Estimated by a model fitted to DFT

Q: What does surrogate HSE06 hybrid DFT give for Ni on Al's site next to interstitial Cl in θ-Al2O3 (C2/m) (remark: shallow levels aren't counted)?
A: The (+2/+1) double donor level above the valence band is 0.08 eV.

Task: estimate the ML-HSE06 hybrid DFT result for K_i–Sr_Hf in ferroelectric orthorhombic HfO2 (remark: shallow levels aren't counted).
Answer: (-1/-3) transition level above the valence band 5.84 eV